Provenance: each value below was estimated by a machine-learned model emulating the named method, and none was calculated or measured. Some random noise has been added.

The predicted separation energy per unit area (after relaxation, impurity kept on the side that minimizes the energy) for the Os(0001)/TaN(101̄1) (ε-TaN structure) stack with nitrogen at a dose of 1.3e15 cm^-2 between the layers (remark: not checked against measurements), using ML-DFT (r2SCAN), is about 1.47 J/m².
For the interface between Al(111) and VB(101) (CrB type) containing an amount of hydrogen equivalent to 0.55 ML (remark: not checked against measurements), we find the ML-DFT (r2SCAN) relaxed adhesion energy (work per area to split the interface, minimized over which surface keeps the impurity) to be 1.3 J/m².
Entry for an interface holding 3.1e14 atoms/cm² of oxygen between Pd(001) and Sr-terminated SrSnO₃(010) (orthorhombic perovskite type) (remark: this method failed a lab check: a work of adhesion's change between two substrates): ML-r2SCAN+rVV10 relaxed adhesion energy (work per area to split the interface, minimized over which surface keeps the impurity) = 0.97 J/m².
Applied to TiN(001) on ThO₂(111) (fluorite type) with 4.2e14 atoms/cm² of carbon trapped beneath the film (remark: not checked against measurements), ML-DFT (r2SCAN) gives the film-substrate work of separation (including relaxation, with the impurity remaining on the surface where it is more stable) as 0.9 J/m².
The relaxed work of separation (cost per unit area of detaching the film, with the impurity on the more favourable face) for the Ru(0001)-on-Ti-terminated PbTiO₃(100) (tetragonal perovskite type) interface carrying carbon at a dose of 1.4e15 cm^-2 (remark: this method failed a lab check: a work of adhesion's change between two substrates), according to ML-r2SCAN+rVV10, is about 1.47 J/m².
The ML-DFT (r2SCAN) data give the work of adhesion (energy per area to part the interface into relaxed surfaces, leaving the impurity where the energy is lower) for Al-terminated Ti₂AlN(0001) (211 MAX type) coated with Cd(0001), with 7.5e14 carbon atoms per square centimetre at the boundary (remark: not checked against measurements) as 0.0 J/m².
For Al-terminated V₂AlC(0001) (211 MAX type) covered first with oxygen impurities at 8.7e14 cm⁻² and then with Sn(100) (remark: not checked against measurements), ML-DFT (r2SCAN) gives the relaxed film-substrate work of separation as 0.3 J/m².
The value we adopt for the ML-DFT (r2SCAN) relaxed adhesion energy (work per area to split the interface, minimized over which surface keeps the impurity) of an interface holding 8.0 sulfur atoms per square nanometre between Sn(100) and ReB₂(112̄0) (rhenium diboride type) (remark: not checked against measurements) is 0.42 J/m².
Question: For the Ir(001)/VN(110) (rock salt type) stack with boron at 0.80 monolayer coverage between the layers (remark: this method has passed no lab check, and failed one on pairs that react), what is the relaxed separation work in ML-r2SCAN+rVV10? Answer: 4.0 J/m².
Note that the ML-DFT (r2SCAN) relaxed adhesion energy (work per area to split the interface, minimized over which surface keeps the impurity) for a film of Fe(110) on Pd-terminated PdCoO₂(0001) (delafossite type) with a sheet density of 2.9e14 phosphorus atoms per cm² at the interface (remark: not checked against measurements) is 4.16 J/m².
For a system consisting of the CuAu(101)/Zr-terminated ZrB₂(0001) (aluminium diboride type) junction incorporating 2.6 fluorine atoms per square nanometre (remark: this method has passed no lab check, and failed one on pairs that react), the ML-r2SCAN+rVV10 relaxed work of separation is about 2.3 J/m².
For a system consisting of an interface holding sulfur at an areal density of 10.7 nm^-2 between Cu(111) and Ta₃N₅(011) (pseudobrookite type) (remark: this method failed its lab check), the ML-r2SCAN+rVV10 impurity-modified work of separation is 0.8 J/m².
Next is the Sn(100)/HfSi₂(111) (C49 type) junction incorporating 7.0 aluminum atoms per square nanometre (remark: not checked against measurements), where ML-DFT (r2SCAN) puts the relaxed interfacial work of separation at 1.08 J/m².
Within ML-DFT (r2SCAN), the interfacial work of separation for the Rh(001)/ZrO₂(100) (polar orthorhombic hafnia structure) boundary decorated with 5.8 atoms/nm² of nitrogen (remark: not checked against measurements) comes to about 0.53 J/m².
The ML-r2SCAN+rVV10 functional places the work of separation (relaxed, with the impurity staying on whichever surface gives the lower energy) for Nb(110)/CaF₂(111) (fluorite type) with an amount of nitrogen equivalent to 3/4 ML between film and substrate (remark: this method failed a lab check: a work of adhesion's change between two substrates) at 0.6 J/m².
The ML-DFT (r2SCAN) number for the relaxed interfacial work of separation of a layer of Pd(111) on a substrate of IrO₂(110) (rutile type) with 7.5 atoms of chlorine per square nanometre sandwiched between them (remark: not checked against measurements) is about 0.7 J/m².
Based on ML-r2SCAN+rVV10, the work of separation (relaxed separated slabs minus the joined interface, per unit area, with the impurity on its preferred side) for CoSi(110) (FeSi type) coated with Sn(100), with a sheet density of 8.6e14 magnesium atoms per cm² at the boundary (remark: this method has passed no lab check, and failed one on pairs that react) is estimated at 1.6 J/m².
For the In(101)/SrO(001) (rock salt type) interface after the addition of boron at 13.5 atoms per nm² (remark: this method failed a lab check: a work of adhesion's change between two substrates), the relaxed work of separation (impurity left on the energetically preferred surface) expected from ML-r2SCAN+rVV10 is about 1.3 J/m².
